Estimates, from a fitted model

For each compound: ML-estimated band gap [eV]; ML-estimated shear modulus [GPa]; ML-estimated formation enthalpy [eV/atom]; ML-estimated Young modulus [GPa]
Cs₂(N₃)I is 4.8 7.1 -0.61 18.1
AgRhS₂ is 1.1 26.9 -0.40 71
RbSnS₃ is 2.3 10.7 -0.86 27.4
K₄P₂S₁₁ is 2.8 8.3 -0.81 21.1
Cu₀.₇₂₂Ag₀.₅Ga₅.₁₈₇Se₇.₅₉₁ is 1.7 23.9 -0.68 61
CsRbMoO₄ is 4.6 10.1 -2.23 25.8
Cs₃Bi₀.₈₃Sb₁.₁₇Br₉ is 2.4 7.4 -1.31 18.5
Ca₂PInO₆ is 4.8 68 -2.90 168
Rb₂Cr₀.₇₅W₀.₂₅S₄ is 1.7 7.5 -1.04 18.9
ordered Hg₀.₅Mg₀.₅Br₂ (P-42c) is 3.5 7.2 -1.14 19.0
Rb₄CuGe₂O₇ is 2.8 18.6 -1.83 49.6
NiBi2W3O13 is 2.8 53 -1.88 131
Cu₂Ge₀.₄₃S₄Sn₀.₅₇Zn is 1.7 31.5 -0.58 83
Ga₆S₇ is 2.6 20.8 -1.03 53
IrO₀.₀₅S₁₃.₉₅ is 1.9 8.5 -0.08 21.6
Pb₀.₈Sr₀.₂Se (Fm-3m) is 0.64 26.0 -0.82 66
Li₂ZnS₄Si is 4.0 22.1 -1.22 57
TlTbTe₁.₇O₀.₃ is 1.0 20.2 -1.37 51
ZnCu₂Sn₀.₂₅Ge₀.₇₅S₄ is 1.9 33.2 -0.57 87
Cd₀.₆₃Mg₀.₃₇O is 3.2 61 -1.95 157
Br5H6NbRe2Se (Cmc21) is 2.3 9.2 -0.55 23.4
NaSrB5O9 is 4.9 28.1 -2.77 67
Hf₃Ti₆MnO₁₉ is 2.6 83 -3.35 217
Rb5As3Ge is 0.9 7.9 -0.52 20.4
Cu0.03Cd2.97AsCl3 is 2.4 13.5 -0.90 36.1
Ga2CuTe3.8S0.2 is 1.0 21.6 -0.39 54
SiH₆BF₄N₃ is 7.2 13.5 -1.54 33.5
Tm₂Te₄Be is 1.0 21.7 -1.22 53
BaTa2P2O11 is 4.0 54 -2.97 131
Sr₂Ga₂Se₁.₂₅S₃.₇₅ is 3.1 23.9 -1.61 62
BiPPbSe₄ is 1.1 16.0 -0.32 39.9
In₂Pb₂O₅ is 2.7 34.5 -1.51 91